Properties predicted by machine learning for known or invented materials (not simulated directly)

compound	symmetry	system	theory	remark	ionization potential [eV]
(11-28)-oriented trigonal WCuV2LiO8 surface	P32	from the bulk band edges	ML-HSE06	-	6.4
(1 0 2)-oriented triclinic CdTiBaO4 surface	P1	from the bulk band edges	ML-HSE06	-	6.6
(1 0 -2)-oriented monoclinic MnCuY2O6 surface	P21/c	from the bulk band edges	ML-HSE06	-	6.3
(1 0 0)-oriented monoclinic TaBiO4 surface	P2/c	from the bulk band edges	ML-r2SCAN+U	-	5.3
Cs2SiSb2	Ibam	(101) surface, from the bulk band edges	ML-r2SCAN+rVV10	-	2.8
Cr2SnSe5	C2	(20-1) surface, from the bulk band edges	ML-r2SCAN	-	5.4
(10-12)-oriented trigonal Ca2SrO3 surface	P-3m1	from the bulk band edges	ML-HSE06	-	4.8
(10-11)-oriented rhombohedral Ba3InB3O9 surface	R-3	from the bulk band edges	ML-r2SCAN	-	6.0
(0 1 0)-oriented orthorhombic ordered Zn0.8Cd0.2S surface	Immm	from the bulk band edges	ML-HSE06	-	6.1
(21-30)-oriented trigonal W7Sb8Se14 surface	P3	from the bulk band edges	ML-r2SCAN+rVV10	-	5.0
(1 1 0)-oriented tetragonal SnZnP2 surface	I-42d	from the bulk band edges	ML-r2SCAN	-	5.3
(1 0 0)-oriented orthoferrite FeTbO3 surface	-	from the bulk band edges	ML-HSE06	4f levels left out	6.9